Y2Fe7Sb15 (space group P-1) / ML-DFT (r2SCAN) / ħω_p 1.35 eV
InGaAs (In content 18.75%)/AlGaAs (Al content 93.75%) on AlAs0.8125P0.1875(110) / ML-HSE06 with spin–orbit coupling (remark: this method failed a lab check) / band offset CBM(Al0.9375Ga0.0625As) − CBM(In0.1875Ga0.8125As) 0.18 eV
tetragonal PdHg(101) contact to marcasite-type OsSb2(110) / ML-r2SCAN+rVV10 with HSE06 band edges (remark: this method failed a lab check) / n-type Schottky barrier 0.07 eV
VNi2Ga on AlP(110) / ML-DFT (r2SCAN) / interface energy E_int 0.74 J/m2
monolayer WSSe (Se side down) on NiSi2(111) / ML-r2SCAN+rVV10 / ideal work of separation (unrelaxed) 0.36 J/m2
ZrNi3 on H-terminated diamond(001) / ML-DFT (r2SCAN) / interface energy E_int 2.21 J/m2
a-Te-Sb (28 at.% Sb, balance Te) / ML-r2SCAN+rVV10 (remark: a learned potential made the glass) / Young's modulus E 20.9 GPa
Sn6RhAu (space group C2/m) / ML-r2SCAN+rVV10 / G-modulus 25.9 GPa
Bi(01-12)/1L SnSe2 contact / ML-r2SCAN+rVV10 with HSE06 band edges (remark: this method failed a lab check) / n-type Schottky barrier 0.12 eV
a-Te-Sb-Se (28 at.% Sb and 4 at.% Se, balance Te) / ML-r2SCAN+rVV10 (remark: a learned potential made the glass) / Young's modulus E 20.7 GPa
TaN(110)/1L SnO contact / ML-r2SCAN+rVV10 with HSE06 band edges (remark: this method failed a lab check) / n-type Schottky barrier 1.80 eV
Zn3Si (space group I4/mmm), (112) slab / ML-DFT (r2SCAN) / E_vac − EF 4.32 eV
Cu2FeSrS4 (space group P-42m), (001) slab / ML-DFT (r2SCAN) / specific surface energy 0.42 J/m2
HoZrAl4 (space group F-43m), (111) slab / ML-DFT (r2SCAN) / E_vac − EF 3.73 eV
tetragonal Cu2CdGeSe4(001)/fcc Cu(110) / ML-r2SCAN+rVV10 (remark: this method failed a lab check) / interface separation energy 1.63 J/m2
a-(In0.56Bi0.44)2O3 / ML-r2SCAN+rVV10 (remark: a learned potential made the glass) / formation energy -1.59 eV per atom
a-Se-Te-Ag (41 at.% Te and 17 at.% Ag, balance Se) / ML-r2SCAN with HSE06's shift (remark: a learned potential made the glass; this method failed a lab check) / predicted optical band gap (Tauc) 0.43 eV
a-W-H-Rh (27 at.% H and 10 at.% Rh, balance W, 1.896 g/cc) / ML-r2SCAN+rVV10 (remark: a learned potential made the glass) / formation energy 0.34 eV per atom
defect chalcopyrite ZnIn2Se4, (110) slab / ML-DFT (r2SCAN) / specific surface energy 0.54 J/m2
Ti(0001) on ZrO2(001) (baddeleyite structure) / ML-r2SCAN+rVV10 with HSE06 band edges / n-type Schottky barrier 0.83 eV
NpAm(PO4)2 (space group P-1) / ML-hybrid DFT (HSE06) / predicted band gap 2.26 eV
bilayer ReOCl2 / ML-r2SCAN+rVV10 (remark: this method failed a lab check) / separation work 0.253 J/m2
CuAu(101) on Zr-ended SrZrO3(101) (orthorhombic perovskite structure) / ML-r2SCAN+rVV10 with HSE06 band edges / n-type Schottky barrier 2.29 eV
ZrMo2–ZnO(000-1) interface / ML-r2SCAN with HSE06 band edges (remark: this method failed a lab check) / n-type Schottky barrier 0.14 eV
PbHfO3/YSc0.5In0.5O3 on La0.5Bi0.5ScO3(001) / an ML model of a dielectric-dependent hybrid with spin–orbit coupling (remark: this method failed a lab check) / band offset CBM(YSc0.5In0.5O3) − CBM(PbHfO3) 2.21 eV
LiCaP3O9 (space group P-1) / ML-DFT (r2SCAN) / Tr(κL)/3 of the isotopically pure material at room temperature (BTE, r2SCAN functional) 2.23 W/(m K)
La4Y4Co7RhO24 (space group P-4n2) / ML-r2SCAN+U / electron band mass 1.33 m0
ScMg2Ag (space group Fm-3m), (211) slab / ML-DFT (r2SCAN) / E_vac − EF 3.49 eV
Li4US5 (space group I4/m) / ML-r2SCAN+rVV10 / incompressibility 45.4 GPa
Cs2MnGa15CuSe28 (space group Fddd) / ML-r2SCAN+rVV10 / formation enthalpy -0.72 eV per atom
GdScSi (space group I4/mmm) / ML-DFT (r2SCAN) / formation enthalpy -0.70 eV per atom
amorphous As16Ga7Te59Si18 / ML-r2SCAN+D3 (remark: a learned potential made the glass) / formation energy 0.00 eV per atom